Estimates, from a fitted model

ML-estimated band-gap energy [eV]:
BaSe0.02S0.98: 3.75
Rb4Zn2Ga2Se7: 2.78
DySb2Te2Ir2: 0.31
P-1 CuSe3: 1.12
CoGe4P4: 1.02
Sb1.98Er0.02Se3: 1.11
HTa3(GaO3)4: 3.94
Pnma ErBiS3: 1.20
Mn0.7Cd0.3O: 2.76
Na0.4Li3.6WO5: 4.12
Ba1.9Ta0.1Te5: 0.76
Au2Cs0.03K1.97S4Sn: 2.79
Mg0.23Ga0.77Sb0.8Te0.2: 1.03
Nb0.31LiTa0.69O3: 4.09
AgSc0.95Fe0.05HfO4: 3.33
Ca2Co0.4Ni0.6O2Cu2Se2: 1.71
Hf3Se6Rh: 0.54
Sr3La3Cu6O14: 1.63
Te0.85W0.15O2: 3.44
Pmn21 Tl2MgSiSe4: 1.90
ScTlP2: 0.91
Zr2Te3.76W0.24Br2S11: 1.60
Lu0.72Yb0.28VO4: 3.62
Li2SCl6: 2.85